Crystal; Method; Remark; Electron Schottky barrier [eV]
tetragonal Nb₅Se₄(100)/cubic ZnSe(100) stack; ML-r²SCAN+rVV10 with HSE06 band edges; this method failed a lab check; 0.99